To the reader: each result here is what a machine-learned model estimates the named functional would give, not a calculation or measurement. Some random noise has been added.

For CuZn(110)/Mg-terminated cubic perovskite-structured KMgF3(001) with 9.6 chlorine atoms per square nanometre between film and substrate (remark: this method failed a lab check: a work of adhesion's change between two substrates), the interfacial work of separation expected from ML-estimated r2SCAN+rVV10 is 0.5 J/m².
[ML-estimated r2SCAN+rVV10] The work of separation (relaxed separated slabs minus the joined interface, per unit area, with the impurity on its preferred side) for the NiAl(110)/TaN(110) (rock salt type) boundary decorated with 2.4 nitrogen atoms per square nanometre (remark: this method has passed no lab check, and failed one on pairs that react) is about 2.75 J/m².
With the ML-estimated r2SCAN+rVV10 functional, the work of adhesion (energy per area to part the interface into relaxed surfaces, leaving the impurity where the energy is lower) for the interface between Cu(111) and FeSi-structured RhSi(001) containing sulfur at a coverage of 3/4 ML (remark: this method has passed no lab check, and failed one on pairs that react) works out to 1.4 J/m².
In this work, the impurity-modified work of separation for CuPd(110) on rutile-structured MgF2(101) with fluorine at 7.9 atoms per nm² where the two meet (remark: not checked against measurements) at the ML-estimated r2SCAN meta-GGA level is about 0.5 J/m².
Based on ML-estimated r2SCAN meta-GGA, the interfacial work of separation for a layer of Ag(001) on a substrate of ζ-Fe2N-structured V2C(110) with 12.4 hydrogen atoms per square nanometre sandwiched between them (remark: not checked against measurements) is estimated at 1.1 J/m².
For Pt(111) bonded to rutile-structured RuO2(100) with chlorine at a dose of 2.9e14 cm^-2 in between (remark: not checked against measurements), the ML-estimated r2SCAN meta-GGA film-substrate work of separation (including relaxation, with the impurity remaining on the surface where it is more stable) is about 0.58 J/m².
This section concerns the W(110)-on-fluorite-structured CaF2(111) interface carrying oxygen at a coverage of 0.45 ML (remark: this method failed a lab check: a work of adhesion's change between two substrates), whose relaxed film-substrate work of separation in ML-estimated r2SCAN+rVV10 is 0.6 J/m².
We consider W(110) on rock salt-structured HfN(110) with a sheet density of 8.1e14 nitrogen atoms per cm² trapped beneath the film (remark: this method has passed no lab check, and failed one on pairs that react), for which the ML-estimated r2SCAN+rVV10 relaxed separation energy per unit area is 4.1 J/m².
The relaxed interfacial work of separation obtained with ML-estimated r2SCAN meta-GGA for Pd(001) on HfO2(210) (polar orthorhombic hafnia type) with sulfur at 0.88 monolayer coverage between them (remark: not checked against measurements) is 0.4 J/m².
For the Ag(111)/ZrO2(001) (tetragonal zirconia type) interface after the addition of aluminum at 7.7 atoms per nm² (remark: this method failed a lab check: a work of adhesion's change between two substrates), ML-estimated r2SCAN+rVV10 gives the work of adhesion (energy per area to part the interface into relaxed surfaces, leaving the impurity where the energy is lower) as 1.3 J/m².
Here the impurity-modified work of separation for Al(001) in contact with rock salt-structured HfC(110) across an interface containing a sheet density of 4.4e14 phosphorus atoms per cm² (remark: not checked against measurements) is given by ML-estimated r2SCAN meta-GGA as 1.4 J/m².
Checked the ML-estimated r2SCAN+rVV10 separation energy per unit area (after relaxation, impurity kept on the side that minimizes the energy) for TiN(001)/rhenium diboride-structured ReB2(11-20) with 7.1 atoms of phosphorus per square nanometre between film and substrate (remark: this method has passed no lab check, and failed one on pairs that react) and got about 0.78 J/m².
Next is AgMg(110) on In2O3(110) (bixbyite type) with 9.0e14 boron atoms per square centimetre between them (remark: this method failed a lab check: a work of adhesion's change between two substrates), where ML-estimated r2SCAN+rVV10 puts the relaxed separation energy per unit area at 1.3 J/m².
According to ML-estimated r2SCAN meta-GGA, the relaxed separation work for Al(111) deposited over hydrogen at a dose of 1.1e15 cm^-2 on rhombohedral trifluoride-structured AlF3(01-12) (remark: not checked against measurements) equals 0.62 J/m².
The relaxed interfacial work of separation that ML-estimated r2SCAN meta-GGA assigns to the Au(001)/SiO2(101) (α-cristobalite type) interface with hydrogen at an areal density of 8.2 nm^-2 (remark: not checked against measurements) is 0.1 J/m².
The work of separation (relaxed separated slabs minus the joined interface, per unit area, with the impurity on its preferred side) for W(110) bonded to WC-terminated ζ-Fe2N-structured W2C(110) with fluorine at a coverage of 0.77 ML in between (remark: not checked against measurements), according to ML-estimated r2SCAN meta-GGA, is about 0.9 J/m².
